Estimated by a model fitted to DFT

Calculations on Pm-3m ScRh3(110) on Im-3m Nb(110) with ML-r²SCAN+rVV10 yield a work of separation W_sep of 5.1 J/m^2.

With ML-r²SCAN+rVV10, we obtain for hcp Os(0001) grown on rhombohedral NaBiO3(0001) (remark: this method failed a lab check: work of separation) a work of separation W_sep of 3.6 J/m^2.

With ML-r²SCAN+rVV10, we obtain for cubic ScS(100) grown on trigonal Hf2N2S(01-11) (remark: this method failed a lab check: work of separation) a work of separation W_sep of 1.2 J/m^2.

With ML-r²SCAN+rVV10, we obtain for cubic KBr(100) grown on cubic Lu2Ti2O7(100) a work of separation W_sep of 0.5 J/m^2.

Calculations on P6/mmm YCo5(10-10) on Pm-3m TiRe(100) with ML-r²SCAN+rVV10 yield a work of separation W_sep of 5.3 J/m^2.

Calculations on hexagonal Zn(0001) grown on cubic SrHg(100) with ML-r²SCAN+rVV10 yield a work of separation W_sep of 1.5 J/m^2.

With ML-r²SCAN+rVV10, we obtain for B2 VTc(110) grown on tetragonal Mn2Au(001) a work of separation W_sep of 4.1 J/m^2.

Calculations on P41212 Ti5Si4(001) on I41md NbP(001) with ML-r²SCAN+rVV10 yield a work of separation W_sep of 4.2 J/m^2.

With ML-r²SCAN+rVV10, we obtain for P63/mmc Hf2S(10-12) on Pmmn Cu3Sn(001) a work of separation W_sep of 2.9 J/m^2.

Calculations on Pm-3m PrHg(110) on Ibam SiS2(100) with ML-r²SCAN+rVV10 (remark: this method failed a lab check: work of separation) yield a work of separation W_sep of 0.9 J/m^2.

With ML-r²SCAN+rVV10, we obtain for cubic ScB12(100) grown on cubic LiBr(100) (remark: this method failed a lab check: work of separation) a work of separation W_sep of 0.6 J/m^2.

With ML-r²SCAN+rVV10, we obtain for rhombohedral Bi3Se4(0001) grown on cubic LaH2(111) a work of separation W_sep of 1.9 J/m^2.

Calculations on hcp Er(10-10) grown on Td-WTe2(001) with ML-r²SCAN+rVV10 yield a work of separation W_sep of 1.6 J/m^2.

With ML-r²SCAN+rVV10, we obtain for hexagonal TaB2(0001) grown on orthorhombic AlGaN2(100) [wurtzite (11-20)] (remark: this method failed a lab check: work of separation) a work of separation W_sep of 3.1 J/m^2.

With ML-r²SCAN+rVV10, we obtain for F-43m ZnTe(110) on Pnma CaTiO3(001) a work of separation W_sep of 0.4 J/m^2.

Calculations on trigonal Sb2Te(0001) grown on cubic ScS(100) with ML-r²SCAN+rVV10 yield a work of separation W_sep of 0.7 J/m^2.

Calculations on hexagonal Ru(0001) grown on tetragonal Ag2BaGeS4(110) with ML-r²SCAN+rVV10 (remark: this method failed a lab check: work of separation) yield a work of separation W_sep of 1.8 J/m^2.

Calculations on P21/c Pd7Se2(001) on Pm-3m LaCd(100) with ML-r²SCAN+rVV10 yield a work of separation W_sep of 4.4 J/m^2.

With ML-r²SCAN+rVV10, we obtain for hexagonal LaZn5(11-21) grown on orthorhombic Fe3C(010) a work of separation W_sep of 3.3 J/m^2.

Calculations on orthorhombic Fe3C(010) grown on tetragonal CuBSe2(103) with ML-r²SCAN+rVV10 (remark: this method failed a lab check: work of separation) yield a work of separation W_sep of 2 J/m^2.

Calculations on K(110) on top of Sr-terminated orthorhombic perovskite-type SrZrO3(010) with ML-r²SCAN+rVV10 (remark: this method failed a lab check: a work of adhesion's change between two substrates) yield a work of separation W_sep of 0.4 J/m^2.

With ML-r²SCAN+rVV10, we obtain for hexagonal Hf2S(0001) grown on tetragonal SrGa4(101) a work of separation W_sep of 2.9 J/m^2.

With ML-r²SCAN+rVV10, we obtain for tetragonal FePt(001) grown on pyrochlore Bi2Ru2O7(100) a work of separation W_sep of 2.2 J/m^2.

With ML-r²SCAN+rVV10, we obtain for fcc Al(100) grown on marcasite-type NiSb2(010) a work of separation W_sep of 1.3 J/m^2.

With ML-r²SCAN+rVV10, we obtain for MoSi2-type TaNi2(110) grown on tetragonal MoSi2(101) a work of separation W_sep of 4.4 J/m^2.

With ML-r²SCAN+rVV10, we obtain for P-6m2 TaN(10-11) on I4/mcm AgAuF4(101) (remark: this method failed a lab check: work of separation) a work of separation W_sep of 4.7 J/m^2.

With ML-r²SCAN+rVV10, we obtain for cubic RuAl(110) grown on α-Ti3SiC2(0001) a work of separation W_sep of 5 J/m^2.

Calculations on Ccce AuSn4(010) on Immm Nb3B4(001) with ML-r²SCAN+rVV10 yield a work of separation W_sep of 2.6 J/m^2.

With ML-r²SCAN+rVV10, we obtain for Pm-3m Na3OCl(110) on I-42d SiO2(100) a work of separation W_sep of 1 J/m^2.

Calculations on α-Ti3AlC2(0001) grown on orthorhombic Ag2SeO4(001) with ML-r²SCAN+rVV10 (remark: this method failed a lab check: work of separation) yield a work of separation W_sep of 5.9 J/m^2.

With ML-r²SCAN+rVV10, we obtain for C15 YRh2(111) grown on cubic HfRu(111) a work of separation W_sep of 3.7 J/m^2.

With ML-r²SCAN+rVV10, we obtain for TaN(11-20) [P-62m] grown on NaTl-type LiGa(100) a work of separation W_sep of 1.9 J/m^2.